ML estimates:

[ML-r2SCAN] AuPd2Zr (P4/mmm, No. 123): intensity reflection coefficient at 450 nm = 54.1 %
[ML-r2SCAN] PdMn2Ti3 (P4/mmm, No. 123): intensity reflection coefficient at 450 nm = 58.0 %